The following values are all machine-learning estimates of the named functional's results, rather than calculations or measurements. Some random noise has been added.

When the EuSi2 (ThSi2 type)/Si(001) heterointerface hosting Ga on the Si sublattice (remark: an idealized interface) is treated with ML-estimated r2SCAN, the energy of segregation (dopant at the optimal interface site minus dopant in the semiconductor) is -1.5 eV.
ML-estimated r2SCAN | a single Li interstitial at the interface between amorphous Sn0.6Zn0.4O1.6 and Si(001) (remark: an idealized interface; a learned potential made the glass) | interfacial segregation energy | -2.0 eV
Result for a single O interstitial at the interface of Sn on SiGe(001) (remark: an idealized interface), ML-estimated r2SCAN level, segregation energy (energy change on moving the dopant from inside the semiconductor to its most stable interface site): -0.8 eV.
For the interfacial segregation energy (energy at the preferred interface site, taking the semiconductor interior as zero) for a substitutional Bi atom at the Ge(111) face beneath a layer of Be (hcp) (remark: an idealized interface), the ML-estimated r2SCAN value is -0.2 eV.
For the best-site segregation energy for Bi occupying one Si site at the In/Si(110) interface (remark: an idealized interface), the ML-estimated r2SCAN value is -1.7 eV.
According to ML-estimated r2SCAN, the segregation energy for one Mo atom in an interstitial position at the buried interface of amorphous ScTaO4-covered Si(001) (remark: an idealized interface; a learned potential made the glass) equals about 0.04 eV.
Method: ML-estimated r2SCAN; property: segregation energy; structure: Mg (hcp) on Si(111) with Al on a host lattice site at the interface (remark: an idealized interface); value: -1.09 eV.
When the Ti interstitial at the interface of Si(001) with an overlayer of Zr2Ag (remark: an idealized interface) is treated with ML-estimated r2SCAN, the segregation energy (energy change on moving the dopant from inside the semiconductor to its most stable interface site) is about -1.9 eV.
At the ML-estimated r2SCAN level, the solute segregation energy (energy with the dopant at its preferred interface site less that with it in the semiconductor) for an extra S atom between lattice sites at the interface of SiGe(001) with an overlayer of V5Si3 (remark: an idealized interface) is -3.05 eV.
The short answer is that the ML-estimated r2SCAN bulk-to-interface transfer energy (dopant energy at the best interface site minus that in the semiconductor) for Sn on a host lattice site at the interface of Ge(111) with an overlayer of YPt3 (relaxed from COD 1537937) (remark: an idealized interface) is -0.41 eV.
According to ML-estimated r2SCAN, the segregation energy (minimum dopant energy over interface sites minus its energy within the semiconductor) for the YPb2 (relaxed from COD 1523371)/SiGe(110) interface with an extra Pd atom between lattice sites (remark: an idealized interface) equals -2.3 eV.
Within the ML-estimated r2SCAN approximation, the solute segregation energy (energy with the dopant at its preferred interface site less that with it in the semiconductor) for a single Nb interstitial at an interface site in the Y5Ge3/Si(001) stack (remark: an idealized interface) takes the value about -1.94 eV.
For the PtGe2/Ge(111) interface with the N-on-Ge substitution (remark: an idealized interface), the ML-estimated r2SCAN interface segregation energy (referenced to the dopant inside the semiconductor, negative if the best interface site attracts it) is -1.86 eV.
In this work, the minimum segregation energy (interface minus semiconductor interior, at the most favourable site) for B substituting for Ge located at the Ge(110)/ScGa3 boundary (remark: an idealized interface) at the ML-estimated r2SCAN level is -0.90 eV.
ML-estimated r2SCAN predicts the segregation energy (best interface site versus semiconductor bulk, negative values favour pile-up) for Bi occupying one Si site at the junction of amorphous Hf0.7Ga0.3O1.85 and SiGe3(001) (remark: an idealized interface; a learned potential made the glass) to be about -0.58 eV.
The segregation energy (best interface site versus semiconductor bulk, negative values favour pile-up) for an extra F atom between lattice sites where amorphous Tm0.7Al0.3O0.91N0.39 meets SiGe3(001) (remark: an idealized interface; a learned potential made the glass), according to ML-estimated r2SCAN, is about -2.2 eV.
Our ML-estimated r2SCAN estimate of the best-site segregation energy (interface minus semiconductor interior) for an interstitial Pd atom at the interface between La and Si(001) (remark: an idealized interface) is -1.8 eV.
ML-estimated r2SCAN bulk-to-interface transfer energy (dopant energy at the best interface site minus that in the semiconductor) for an interstitial Ag atom at the boundary between Si(111) and a film of W5Si3 (remark: an idealized interface): about -2.13 eV.
